Estimated by a model fitted to DFT

Crystal  Functional  Remark  Ideal work of separation [J/m2]
Pm-3m CsPbF3(110) on Pnma P2O5(100)  ML-r²SCAN+rVV10  -  0.5
Fm-3m NbC(100) on Pnma TiSi(001)  ML-r²SCAN+rVV10  -  2.2
Tc(0001) [P6_3/mmc] on top of NaInSe2(11-20) [R-3m]  ML-r²SCAN+rVV10  this method failed a lab check: work of separation  2
Co2FeAl(111) [Fm-3m] on top of TbZn(110) [Pm-3m]  ML-r²SCAN+rVV10  -  3.7